Estimated by a model fitted to DFT

According to estimated r2SCAN+rVV10, C2/m TaAs2(20-1) on Fd-3m LaNi2(111) has a work of separation of 2.4 J/m². At the estimated r2SCAN+rVV10 level, the orthorhombic VB (010)/cubic GaSb (110) interface (remark: this method failed a lab check: work of separation) shows a work of separation of 2.9 J/m². According to estimated r2SCAN+rVV10, the tetragonal HfH₂ (101)/orthorhombic Hf₃AlN (010) interface has a work of separation of 3.1 J/m². According to estimated r2SCAN+rVV10, the tetragonal Nb₃Si₂ (110)/monoclinic MgV₂O₆ (001) interface (remark: this method failed a lab check: work of separation) has a work of separation of 2.7 J/m². At the estimated r2SCAN+rVV10 level, the B20 PdGa (100)/cubic YN (100) interface (remark: this method failed a lab check: work of separation) shows a work of separation of 1.8 J/m². According to estimated r2SCAN+rVV10, the cubic BaF₂ (110)/pyrochlore La₂Zr₂O₇ (110) interface has a work of separation of 0.7 J/m². According to estimated r2SCAN+rVV10, I4/mmm Ba3In2O6(001) on R-3m NiCl2(0001) has a work of separation of 0.3 J/m². According to estimated r2SCAN+rVV10, the cubic Laves phase ZrW₂ (110)/α-Th (110) interface has a work of separation of 3.7 J/m². At the estimated r2SCAN+rVV10 level, I-42m Cu2CdSiTe4(001) on P63cm GdInO3(10-10) shows a work of separation of 0.7 J/m². According to estimated r2SCAN+rVV10, the hexagonal Ti₂AlC (0001)/cubic NaCl (110) interface (remark: this method failed a lab check: work of separation) has a work of separation of 0.9 J/m². At the estimated r2SCAN+rVV10 level, the TaN (101̄1) [P6̄m2]/tetragonal CuBSe₂ (101) interface (remark: this method failed a lab check: work of separation) shows a work of separation of 2.3 J/m². According to estimated r2SCAN+rVV10, Pnma MgB4(100) on Fd-3m C(111) has a work of separation of 3.7 J/m².